# A fitted model's guesses for materials that may not exist

| Crystal | Space group | System | Method | Result |
|---|---|---|---|---|
| HfTi3As2 | No. 107 | neutral Hf monovacancy, Hf-rich conditions | ML-DFT-r2SCAN | defect formation energy 2.64 eV |
| Ru2P2O7·2H2O | No. 2 | - | ML-r2SCAN+rVV10 | bulk modulus 77 GPa |